Approximate values from a learned model for possibly hypothetical materials (not first-principles results):

[ML-DFT (r2SCAN)] orthorhombic Hf5Ru6Pd [No. 71]: plasma frequency = 3.5 eV
[ML-r²SCAN+rVV10] AsSe2 bilayer (space group No. 160) (remark: this method failed a lab check): work of separation = 0.30 J/m²
[ML-DFT (r2SCAN)] tetragonal cadmium germanium diphosphide [No. 122], (102) surface: surface energy = 0.7 J/m2
[ML-r²SCAN+rVV10] cubic LiInGe [No. 216]: formation energy = -0.3 eV/atom
[ML-r²SCAN+rVV10] CuPd(110) on TaN-terminated ε-Fe2N-type Ta2N(10−11) (remark: this method failed a lab check): work of separation = 3.0 J/m²
[ML-r²SCAN+rVV10 with HSE06 band edges] rhombohedral NiS(02-21)/rhombohedral YOF(0001) stack (remark: this method failed a lab check): electron barrier = 4.1 eV
[an ML model of the study of a defect (r²SCAN, against HSE06's band edges, with one trapped carrier's self-interaction removed)] orthorhombic Cd2ZnS3 [No. 44], Ti replacing Cd (TiCd) (remark: further charges may be stable): defect's formation energy in mid-gap, under the growth that favours it = 0.6 eV
[ML-DFT (r2SCAN)] Ti8V3In12Fe [R-3m], (11-20) surface: surface energy = 1.2 J/m2
[ML-DFT (r2SCAN)] monoclinic In2Sn [No. 12], (10-1) surface: adsorption energy of Cl by r2SCAN = -0.8 eV
[ML-r²SCAN with hybrid band edges] a-SiO1.22N0.52/3C-SiC interface (remark: a learned potential made the glass; this method failed a lab check): electron barrier = 3.4 eV
[ML-DFT (r2SCAN)] monoclinic KSbOSe [No. 9], neutral Sb vacancy (VSb), Sb-rich limit: formation energy = 2.8 eV
[ML-r²SCAN+rVV10] Pm-3n Mo3Si(100) on R-3c Al2O3(0001), fit 4 (remark: this method failed a lab check): work of separation = 1.9 J/m²
[ML-DFT (r2SCAN)] titanium containing dissolved bismuth at 600 kelvin: free energy of segregation to grain boundaries = -0.4 eV
[ML-DFT (r2SCAN)] monoclinic Hf2RuAu6 [No. 12]: bulk modulus = 169 GPa
[ML-r²SCAN+rVV10] orthorhombic Ag2HgCd4SiTe8 [No. 34], (010) surface: ionization energy = 5.2 eV
[ML-r²SCAN with HSE06 band edges] triclinic Sr2Mg3Al4Si5O21 [No. 2], interstitial Li atom (Li_i), defect formation energy minimized over growth conditions (remark: further charges may be stable): formation energy with Fermi level in mid gap = -0.1 eV
[ML-r²SCAN+rVV10] P6/mmm YCo5(0001) on P21/m TiS3(001) (remark: this method failed a lab check): work of separation = 2.7 J/m²
[ML-DFT (r2SCAN)] tetragonal Zr9TiInGa2Fe2 [No. 115]: plasma frequency = 2.0 eV
[ML-DFT (r2SCAN)] orthorhombic TbMg6Si2Pd14 [No. 71]: formation energy = -0.7 eV/atom
[ML-vdW-DF3-opt2] BiPSnSe2 [R3m]: formation energy = -0.2 eV/atom
[ML-r²SCAN+rVV10] orthorhombic Cu3Sn(100)/monoclinic Bi2Se3O10(110) junction (remark: this method failed a lab check): work of separation = 0.5 J/m²
[ML-r²SCAN+rVV10 with HSE06 band edges] half-Heusler DyNiSb(110) on a cubic BaSnO3(110) substrate, lattice match 4 (remark: 4f levels left out): valence offset (film less substrate) = 3.2 eV
[ML-r²SCAN+rVV10] AgHgAlTe3 [I4/mmm] (remark: without LO-TO splitting): highest zone-center phonon frequency = 341 cm-1
[ML-r²SCAN+rVV10] monoclinic Ge12H24Cl2CaN6O7 [No. 5]: hole mass = 5 m_e
[ML-r²SCAN+rVV10] trigonal SrMg2N2(0001)/tetragonal NbP(101) junction (remark: this method failed a lab check): work of separation = 1.8 J/m²
[ML-r²SCAN+U] triclinic Ba3Er6Co2NiO15 [No. 2]: bulk modulus = 136 GPa
[ML-r²SCAN+U] monoclinic Mn2H7Br6N2 [No. 8], (010) surface: surface energy = 0.2 J/m2
[ML-DFT (r2SCAN)] Ge3ZnO [P2/m], (100) surface: surface energy = 0.7 J/m2
[ML-DFT (r2SCAN)] rhombohedral Al2SiO2N2 [No. 160]: static dielectric constant = 8
[ML-r²SCAN+rVV10] monoclinic LiZn8GaSe2S8 [No. 4], (100) surface: surface energy = 0.6 J/m2
[ML-evGW0] Ca3PbS4 [P21/m]: estimated band gap = 3.2 eV
[ML-r²SCAN+rVV10] monoclinic NbSb3IBr3O8 [No. 5]: mean electron effective mass = 0.8 m_e